Rough figures, taken from calculations and perturbed at random

Crystal; Symmetry; System; Method; Remark; Result
monoclinic HfO2; -; Ba at a site normally held by Hf as a nearest neighbour of Y substituting for Hf; approximate HSE06; "Ba_Hf–Y_Hf(-1) has rearranged away from the named sites; the host may rearrange around Ba_Hf–Y_Hf(-1); the host may rearrange around Ba_Hf(0)"; energy lowering upon pairing, Ba_Hf(0) + Y_Hf(-1) → Ba_Hf–Y_Hf(-1) 0.4 eV
Ga2O3; -; Fe in interstitial configuration in charge state +3, β-phase, unpaired electrons: 5; approximate r2SCAN; -; migration barrier (along [0 1 0]) 0.92 eV
4H-SiC; -; B-on-Si substitution immediately neighbouring the V_C defect; approximate HSE06; -; binding energy (attraction positive) for B_Si(-1) + v_C(+1) → B_Si–v_C(0) 2.12 eV
α-Al2O3; -; single C atom replacing Al with Si on the Al sublattice as its nearest neighbour; approximate HSE06; -; ε(+3/+2) above the valence band maximum 0.52 eV
wurtzite GaN; -; Mn occupying one Ga site with B occupying one Ga site as its nearest neighbour; approximate HSE06; -; (+2/+1) level measured from the valence band maximum 0.25 eV
wurtzite AlN; -; substitutional Hf on the Al site with the O_N substitutional defect as its nearest neighbour; approximate HSE06; -; E(+2/+1) − E_VBM 3.55 eV
HfZrO4; Pc; 1NN complex of Sr at a site normally held by Hf with substitutional C on the O site, an ordered alloy; approximate HSE06; -; binding energy (attraction positive) for C_O(+1) + Sr_Hf(-2) → C_O–Sr_Hf(-1) 1.12 eV
wurtzite ZnO; -; nearest-neighbor pair of interstitial Zn and a Na_Zn substitution; approximate HSE06; "Na_Zn–Zn_i(+1) has rearranged away from the named sites; a level of Na_Zn may be missing"; charge-neutral pair binding energy 4.53 eV
monoclinic ZrO2; -; +1 state of Ru(i), unpaired electrons: 1; approximate HSE06; -; diffusion barrier (within the (1 0 0) plane) 3.09 eV
hexagonal La2O3; -; Hf in place of one La atom paired with N at an O site; approximate HSE06; a level of Hf_La–N_O(-1) may be missing; thermodynamic charge transition level (0/-1) from the valence band 4.57 eV